Estimates, from a fitted model

Columns: ML-estimated highest zone-centre phonon frequency [cm⁻¹]; ML-estimated energy of formation [eV/atom]; ML-estimated average atomic volume [Å³ per atom]; ML-estimated room-temperature thermal conductivity [W/m·K]; ML-estimated Hill shear modulus [gigapascals]
Zn$_2$CaTeO$_6$ | 726, -1.99, 12.0, 3.03, 59
Si$_5$H$_{11}$ | 2482, 0.07, 14.3, 7.7, 6.5
CuNa(SO$_4$)$_2$ | 1286, -1.54, 12.1, 2.66, 22.9
NdS9As7Se4 | 379, -0.41, 25, 0.91, 13.2
Ba$_2$SrOsO$_6$ | 769, -2.49, 15.5, 1.76, 41.3
S0.6Se0.4 | 409, 0.00, 26, 1.84, 7.1
FeCr$_2$S$_{3.8}$O$_{0.2}$ | 406, -0.78, 17.5, 2.76, 39.4
Cu2FeSnO4 | 676, -1.28, 12.7, 4.05, 37.3
BeCO$_3$ | 1616, -2.16, 8.9, 9.2, 59
LuCr$_3$(BO$_3$)$_4$ | 1325, -2.74, 9.5, 8.0, 93
KCs3Ir2O6 (space group C2/m) | 699, -1.35, 19.9, 1.38, 17.5
TlCd$_3$P$_2$Cl$_3$ | 345, -0.76, 25, 0.94, 16.2
Sr$_{0.33}$As$_{0.02}$Sb$_{1.98}$O$_5$ (space group #12) | 860, -1.79, 12.9, 4.08, 56
TiN0.7905Ge0.1395 (space group Fm-3m) | 604, -1.63, 10.7, 15.3, 144
Tl$_2$PdBr$_6$ | 244, -0.65, 30, 0.60, 7.3
Cs$_2$Ga$_2$Ag$_2$TeS$_4$ | 390, -0.91, 28, 0.423, 12.6